Machine-learning estimates, not calculations

silicon, Au on Si's site next to interstitial Cu by ML-HSE06 -> fixed-charge binding energy (q = 0) 0.87 eV
4H-silicon carbide, interstitial Be paired with vanadium incorporated on the C sublattice by estimated DFT-HSE06 -> binding energy of the complex for vanadium(C)^+1 + Be(i)^0 ⇌ (vanadium(C)-Be(i))^+1 (positive if bound) 1.58 eV
monoclinic ZrO2 (space group P21/c), V_O-F_i pair by ML-estimated HSE06 -> energy gain upon v_O(0) + F_i(-1) → v_O–F_i(-1) 0.75 eV
o-HfO2 (space group Pca21), Ca replacing a Hf atom next to a N_O substitution by estimated HSE06 -> charge-conserving binding energy for Ca_Hf(-2) + N_O(+1) → Ca_Hf–N_O(-1) 0.66 eV
C (space group Fd-3m), extra, interstitial H atom beside Te in place of one C atom by ML-estimated HSE06 -> binding energy (Fermi level at the valence band's top) -1.48 eV
rutile GeO2, single Mn interstitial as a nearest neighbour of the Ca-on-Ge substitution by ML-HSE06 -> binding energy of the -1 complex 1.42 eV
α-quartz SiO2, Y replacing a Si atom beside N on the O site by ML-estimated HSE06 -> reaction energy gain for N_O(+1) + Y_Si(+2) → N_O–Y_Si(+3) 3.13 eV
w-AlN, Ga at a site normally held by N paired with the Si-on-Al substitution at nearest-neighbour distance by estimated HSE06 -> binding energy at E_F = the valence band's top -1.54 eV
BN (space group F-43m), Si replacing a B atom paired with an extra, interstitial K atom by ML-estimated HSE06 -> binding energy, neutral complex from neutral partners 1.87 eV
bulk 2H-WS2, complex of Hf on the W site and Ni substituting for W by surrogate HSE06 -> pair binding energy at total charge -1 0.37 eV
β-Ga2O3, Ge_Ga-Ga_i complex by ML-HSE06 -> binding energy (positive if they attract) (Fermi level at mid-gap) -1.07 eV
crystalline InGaZnO4, with Ga and Zn ordered in rows, interstitial F directly beside the Mg-on-In substitution by estimated HSE06 -> energy released by the reaction Mg_In(-1) + F_i(0) → Mg_In–F_i(-1) 0.47 eV
diamond-cubic Ge (space group Fd-3m), complex of a vacant Ge site and one Zn atom in place of a host Ge atom at nearest-neighbour separation by estimated HSE06 -> binding energy (attraction positive) for Zn_Ge(-2) + v_Ge(0) + 2 h⁺ → Zn_Ge–v_Ge(0) 1.34 eV
Hf0.5Zr0.5O2 in hafnia's polar orthorhombic form, with Hf and Zr in alternate (001) planes, nearest-neighbor pair of a Li interstitial and a C_Hf substitution by ML-predicted HSE06 -> binding energy (positive if they attract) (between neutral defects) 2.24 eV
rutile TiO2, Zn_Ti substitutional defect as a nearest neighbour of interstitial F by estimated HSE06 -> neutral-state association energy 0.68 eV
zinc-blende GaAs (space group F-43m), F substituting for As adjacent to the Te_As substitutional defect by ML-HSE06 -> binding energy (positive if they attract) (between neutral defects) 0.59 eV